# Properties predicted by machine learning for known or invented materials (not first-principles results)

With an ML model of a learned potential, we obtain for amorphous As79Al14Sc7 oxynitride with 30% N a density (d) of 4.0 g cm⁻³.

With an ML model of a learned potential, we obtain for amorphous Sb21Ge4Te26Se49 a density (d) of 5.2 g cm⁻³.

Calculations on Se90Ge10 glass with an ML model of a learned potential yield a density (d) of 4.0 g cm⁻³.

Calculations on Sc0.49Si0.39Ta0.12O1.507N0.205 glass with an ML model of a learned potential yield a density (d) of 3.9 g cm⁻³.